Machine-learning estimates, not calculations

* α-Pt2Si(100)/cubic Ir(100) interface: surrogate r2SCAN+rVV10 work per unit area to separate the interface into two free surfaces 4.22 J m⁻²
* CoAl(110) deposited on fluorite-type NiSi2(110): surrogate r2SCAN+rVV10 (remark: this method has passed no lab check, and failed one on pairs that react) reversible work per unit area to separate the interface into two free surfaces 3.55 J m⁻²
* fcc Cu(100)/chalcopyrite ZnSnSb2(100) interface: surrogate r2SCAN+rVV10 (remark: this method failed a lab check: work of separation) work per unit area to separate the interface into two free surfaces 1.57 J m⁻²
* tetragonal Sn(101)/orthorhombic TlF3(010) interface: surrogate r2SCAN+rVV10 (remark: this method failed a lab check: work of separation) work per unit area to separate the interface into two free surfaces 2.26 J m⁻²
* Fm-3m SnTe(111) on P63mc CdSe(0001)A: surrogate r2SCAN+rVV10 work per unit area to separate the interface into two free surfaces 0.51 J m⁻²
* tetragonal BaSrTi2O6(100) [perovskite (110)]/cubic MgAl2O4(110) interface: surrogate r2SCAN+rVV10 work per unit area to separate the interface into two free surfaces 2.55 J m⁻²
* Cu(111) deposited on wolframite-type InTaO4(010): surrogate r2SCAN+rVV10 (remark: this method failed a lab check: a work of adhesion's change between two substrates) reversible work per unit area to separate the interface into two free surfaces 1.38 J m⁻²
* delafossite PtCoO2(01-12)/monoclinic ZrTe3(001) interface: surrogate r2SCAN+rVV10 work per unit area to separate the interface into two free surfaces 0.87 J m⁻²
* antifluorite Ir2P(100)/hexagonal Zr5Si3(10-10) interface: surrogate r2SCAN+rVV10 work per unit area to separate the interface into two free surfaces 6.01 J m⁻²
* P-3m1 PtSe2(0001) on P63/mmc Re(10-11): surrogate r2SCAN+rVV10 work per unit area to separate the interface into two free surfaces 2.19 J m⁻²
* orthorhombic W2C(010)/MAX-phase V2GaC(0001) interface: surrogate r2SCAN+rVV10 work per unit area to separate the interface into two free surfaces 5.46 J m⁻²
* rhombohedral CdCl2(0001)/tetragonal Sm2O2Te(101) interface: surrogate r2SCAN+rVV10 work per unit area to separate the interface into two free surfaces 0.46 J m⁻²
* Fddd TiSi2(111) on Fm-3m Ag(110): surrogate r2SCAN+rVV10 work per unit area to separate the interface into two free surfaces 1.92 J m⁻²
* L10 MnPt(101)/orthorhombic InSbS3(001) interface: surrogate r2SCAN+rVV10 (remark: this method failed a lab check: work of separation) work per unit area to separate the interface into two free surfaces 1.37 J m⁻²
* trigonal Sc2C(01-11)/trigonal Pr2O2Se(01-11) interface: surrogate r2SCAN+rVV10 (remark: this method failed a lab check: work of separation) work per unit area to separate the interface into two free surfaces 1.54 J m⁻²
* P63/mcm Sc5Ge3(10-10) on R-3c Ni3C(10-14): surrogate r2SCAN+rVV10 work per unit area to separate the interface into two free surfaces 4.16 J m⁻²
* cubic GaN(111)B/hexagonal LiO(0001) interface: surrogate r2SCAN+rVV10 work per unit area to separate the interface into two free surfaces 2.24 J m⁻²
* fcc Pb(100)/marcasite-type CuSe2(101) interface: surrogate r2SCAN+rVV10 work per unit area to separate the interface into two free surfaces 0.72 J m⁻²
* hexagonal BaAgSb(10-12)/orthorhombic RbO(011) interface: surrogate r2SCAN+rVV10 work per unit area to separate the interface into two free surfaces 0.32 J m⁻²
* Pnma Cr3C2(001) on Fm-3m LaSe(100): surrogate r2SCAN+rVV10 work per unit area to separate the interface into two free surfaces 2.07 J m⁻²
* tetragonal YSi2(001)/hexagonal Nb2GaC(0001) interface: surrogate r2SCAN+rVV10 work per unit area to separate the interface into two free surfaces 4.3 J m⁻²
* cubic YSe(100)/tetragonal CuAu(101) interface: surrogate r2SCAN+rVV10 work per unit area to separate the interface into two free surfaces 1.8 J m⁻²
* Pd(001) on Ti2N(110) (anti-rutile structure): surrogate r2SCAN+rVV10 (remark: this method has passed no lab check, and failed one on pairs that react) reversible work per unit area to separate the interface into two free surfaces 4.49 J m⁻²
* fcc Au(110)/pyrochlore Bi2Ru2O7(100) interface: surrogate r2SCAN+rVV10 work per unit area to separate the interface into two free surfaces 1.32 J m⁻²